crystal, space group, system, functional, result
(001)-oriented tetragonal CuHfSi2 surface, No. 129, -, ML-RPBE, E_ads(N) from RPBE -0.93 eV
TiPtGa, P63/mmc, (0001) surface, an ML model of the study of adsorption in HSE06+D4 (starting from r2SCAN's structures), ΔE_ads(NH3) at the HSE06-D4 level -1.19 eV
BaCuO2, P4/mmm, (211) surface, an ML model of the study of adsorption in HSE06+D4 (starting from r2SCAN+rVV10's structures), ΔE_ads(CO) at the HSE06-D4 level -1.30 eV
Hf9Sc3Ga2Pd4, P4/mmm, (102) surface, an ML model of the study of adsorption in HSE06 (starting from r2SCAN's structures), ΔE_H* (HSE06) -1.24 eV
(010)-oriented orthorhombic AlMg2Ge3 surface, No. 38, -, ML-RPBE, E_ads(N) from RPBE 0.01 eV
(001)-oriented monoclinic Ga3Rh10V7 surface, No. 8, -, ML-r2SCAN meta-GGA, hydrogen adsorption energy calculated with the r²SCAN functional -0.44 eV
(01-12)-oriented trigonal Cr2Pt10Hf3 surface, No. 156, -, ML-RPBE, E_ads(H) from RPBE -0.56 eV
(310)-oriented orthorhombic chromium(II) sulfide surface, No. 62, -, ML-RPBE, E_ads(N) from RPBE 0.49 eV
CoRhZn2, P4/mmm, (110) surface, ML-RPBE, E_ads(Cl) from RPBE -0.86 eV
Ca9Ti7SiN11, P-1, (112) surface, an ML model of the study of adsorption in HSE06 (starting from r2SCAN's structures), E_ads of HCOO (HSE06) -3.79 eV
Sc2CdN, P63/mmc, (10-10) surface, ML-RPBE, E_ads(H) from RPBE -0.75 eV
(010)-oriented monoclinic HfTi5C3 surface, No. 12, -, ML-RPBE, E_ads(C) from RPBE 1.05 eV
(111)-oriented cubic Ni2Ta4As surface, No. 227, -, ML-r2SCAN meta-GGA, fluorine adsorption energy calculated with the r²SCAN functional -2.47 eV
(1-10)-oriented triclinic ZnCa2Sr2O5 surface, No. 2, -, ML-RPBE, E_ads(N) from RPBE 2.19 eV
(10-1)-oriented monoclinic Ru4Tl3O14 surface, No. 5, -, ML-r2SCAN meta-GGA, r²SCAN adsorption energy of CO -1.18 eV
(10-13)-oriented trigonal VU2Ba3O9 surface, No. 164, -, ML-RPBE, E_ads(Cl) from RPBE -2.37 eV
(010)-oriented orthorhombic MgCd2GeTe4 surface, No. 31, -, ML-RPBE, E_ads(O) from RPBE 1.25 eV
(001)-oriented monoclinic VNb3Ti surface, No. 11, -, ML-RPBE, energy of adsorption of OH (GGA-RPBE) -1.80 eV
(112)-oriented tetragonal InBAs2 surface, No. 115, -, an ML model of the study of adsorption in HSE06+D4 (starting from r2SCAN's structures), adsorption energy ΔE_S calculated with HSE06+D4 -0.65 eV
(112)-oriented tetragonal Ni2CdTm5Sb3As2 surface, No. 139, -, ML-RPBE, E_ads(N) from RPBE -0.60 eV
DyRu2W2, Fddd, (111) surface, ML-RPBE, E_ads(H) from RPBE -0.77 eV
(10-10)-oriented hexagonal Sr3ZnN2 surface, No. 194, -, ML-r2SCAN meta-GGA, r²SCAN adsorption energy of H2O -1.00 eV
BaCo2Ge5, Immm, (010) surface, an ML model of the study of adsorption in HSE06+D4 (starting from r2SCAN's structures), adsorption energy ΔE_S calculated with HSE06+D4 -1.34 eV
(111)-oriented cubic Ir2Na2O7 surface, No. 227, -, ML-RPBE, energy of adsorption of OH (GGA-RPBE) 0.59 eV